iridium (space group Fm3̄m), isolated Hf solute atom
functional: ML-DFT-r2SCAN
heat of solution from its element: -2.5 eV

InP(100) covered by Y₂SiO₅(111̄)
functional: ML-r2SCAN+rVV10
remark: this method failed a lab check
work of separation: 1.0 J/m²

TlPdTb (space group P6̄2m)
functional: ML-DFT-r2SCAN
plasma frequency: 3.6 eV

Pb₄SBr₆ (space group Cm)
functional: ML-r2SCAN+rVV10
electron effective mass: 0.6 m_e

MnCoSi on AlGaAs2(001)
functional: ML-r2SCAN with HSE06 band edges
remark: this method failed a lab check
electron barrier: 0.9 eV

BiYO₃ (space group P2₁/c)
functional: ML-r2SCAN, without spin-orbit coupling, over all directions
electron effective mass: 0.9 m_e

GaZnAgSe₃ (space group Cm)
functional: ML-r2SCAN+rVV10
bulk modulus: 62 GPa

CuZnSi₂O₆(011̄) slab (space group P1̄)
functional: ML-RPBE
adsorption energy of N by RPBE: 3.0 eV